Task: estimate the ML-r2SCAN+rVV10 result for single-layer WSe2 contacted by TiN (100).
Answer: unrelaxed work of separation 0.6 J/m²

Task: estimate the ML-DFT-r2SCAN result for BaNa3Sr4Al4In12 (No. 8).
Answer: resistivity at 300 K 59 μΩ cm

Q: What does ML-DFT-r2SCAN give for NbRh/Si (111), with segregated Er?
A: The interface energy is -0.8 J/m².

Task: estimate the ML-r2SCAN with HSE06 band edges result for interstitial O in Ba2Zr2Bi4As2O17 (C2/c) (in the growth that favours it most) (remark: further charges may be stable).
Answer: formation energy with Fermi level in mid gap 1.6 eV

Q: What does ML-DFT-r2SCAN give for Nb12AlSi3C8 (No. 194)?
A: The bulk modulus is 232 GPa.

Q: What does ML-r2SCAN+rVV10 with HSE06 band edges give for Sb(0001) on YTaO4(−111) (M′-fergusonite structure)?
A: The electron barrier is 2.0 eV.

Q: What does ML-vdW-DF-cx give for Ti3V3Sn8Se13 (No. 162)?
A: The estimated band gap is 0.0 eV.

Q: What does ML-r2SCAN with hybrid band edges give for the interface between a-Ti0.7Nd0.3O1.35N0.34 and 4H-SiC (remark: a learned potential made the glass; this method failed a lab check; 4f levels left out)?
A: The electron barrier is -0.6 eV.

Q: What does an ML model of a learned potential give for amorphous As52La33Sc15 oxynitride with 13% N?
A: The density is 4.9 g/cm³.

Q: What does ML-DFT-PBEsol give for TiPt5Al (601) (No. 12)?
A: The surface energy is 2.1 J/m².

Task: estimate the ML-r2SCAN+rVV10 result for amorphous Ga62Al38 oxynitride with 53% N (remark: a learned potential made the glass).
Answer: Young's modulus 154 GPa

Task: estimate the ML-DFT-r2SCAN result for Ba6Ni14SnP11 (No. 160).
Answer: plasma energy in r2SCAN 2.7 eV